Machine-learning estimates, not calculations

α-quartz SiO2 (P3221), Y on Si's site next to a vacancy of O
functional: surrogate HSE06
pairing energy ((Y_Si-v_O)^{2+} formed from Y_Si^{0} + v_O^{2+}, energy released on pairing): 3.01 eV